ML-HSE predicts that amorphous GeSeS (atomic ratio Ge:Se:S = 42:10:48) (remark: a learned potential made the glass) has a predicted Eg excluding tail states of 2.4 eV.